Estimates, from a fitted model

For each compound: ML-estimated Debye temperature [K]; ML-estimated formation enthalpy [eV/at.]
SmNi2P0.1Ge1.9: 331, -0.70
Re0.03W0.97: 384, -0.01
K2PIn3: 197, -0.36
Mg5Bi3: 175, -0.31
EuBi2: 140, -0.75
PrFe2B2C: 503, -0.40
CrMo2Se4: 232, -0.64
Mo0.99Re0.01 (Im-3m, no. 229): 454, -0.02